NaReSiO6(1 1 0) (space group C2/c) by an ML model of the study of adsorption in HSE06+D4 (starting from r2SCAN's structures) => ΔE_O* (HSE06+D4) 3.53 eV
TaO2(101) [P42/mnm]/CuAlS2(110) [I-42d] interface by ML-r2SCAN+rVV10 (remark: this method failed a lab check) => W_sep 1.20 J/m²
Ho6As5F (space group C2/m) by ML-DFT-r2SCAN => ΔH_f -2.00 eV/atom
amorphous Ta60B25Hf15 oxide by ML-DFT-r2SCAN (remark: a learned potential made the glass) => DC dielectric constant 14.3
NdYGaAlO6 (space group P-1), O self-interstitial, at the defect's most favorable μ limit by ML-r2SCAN with HSE06 band edges (remark: further charges may be stable) => midgap formation energy 3.33 eV
SiAs4S8 (space group F-43m) by ML-r2SCAN+rVV10, without spin-orbit coupling, averaged at 300 K, over all directions => average hole effective mass 0.78 m0
Lu5SeO5(0 0 1) (space group C2/m) by ML-DFT-r2SCAN => workfunction 3.21 eV
I-42d SiO2(100) on Fm-3m TiC(100) by ML-r2SCAN+rVV10 (remark: this method failed a lab check) => W_sep 1.92 J/m²
CuV(AsO4)2 (space group I4) by ML-DFT-r2SCAN => G 39.6 GPa
a-SiO2/(Nd,Ca)O_x/a-HfO2 (Nd:Ca = 75:25 in the interlayer) by ML-DFT-r2SCAN (remark: a learned potential made the glass; this method failed a lab check; the HfO2 is largely crystalline) => threshold voltage shift -0.693 V
LaFeO3 (space group Cm) by ML-r2SCAN+U (remark: without LO-TO splitting) => top zone-centre optical mode 670 cm^-1
crystalline VAlN2 on amorphous Al2O3 by ML-DFT-r2SCAN (remark: a learned potential made the glass) => work of separation with slabs frozen at the interface geometry 1.72 J/m²
Ir2RuWO8 (space group Cmcm) by ML-r2SCAN+U => estimated E_g 0.00 eV
ScS(100) [Fm-3m]/MoO3(100) [Pnma] interface by ML-r2SCAN+rVV10 (remark: this method failed a lab check) => W_sep 2.20 J/m²
cotunnite SrF2, S-for-F substitution, at the defect's most favorable μ limit by ML-r2SCAN with HSE06 band edges (remark: further charges may be stable) => midgap formation energy 2.53 eV
Y4PdSn3(11-20) (space group P3m1) by ML-DFT-r2SCAN => workfunction 3.85 eV
Mn3FePt12 (space group P4/mmm) by ML-DFT-r2SCAN => plasma frequency 5.22 eV
Sc2Zr2P3 (space group C2/m) by ML-DFT-r2SCAN => ΔH_f -1.43 eV/atom
MnNiGe (space group P63/mmc), (10-10) surface by ML-DFT-PBEsol => workfunction 4.86 eV
Cu(001)/Ta-terminated 211 MAX-type Ta2AlC(0001) interface by ML-r2SCAN+rVV10 (remark: this method failed a lab check) => W_sep 4.46 J/m²
BaCa2WN4 (space group P21), temperature: 300 by ML-DFT-r2SCAN => average LTC at 300 K excluding isotope scattering, from r2SCAN Boltzmann transport calculations 2.60 W/(m·K)
HfRh deposited on Ga2AsSb(110) by ML-r2SCAN with HSE06 band edges (remark: this method failed a lab check) => Schottky barrier Φ_n 0.04 eV
Sb3Re/a-SiO2 by ML-DFT-r2SCAN (remark: a learned potential made the glass) => work of separation with slabs frozen at the interface geometry 0.04 J/m²
Hg0.6875Mg0.3125Se/AlAs on GaAs(001) by ML-HSE06+SOC (remark: this method failed a lab check) => VBO (Hg0.6875Mg0.3125Se − AlAs) 0.12 eV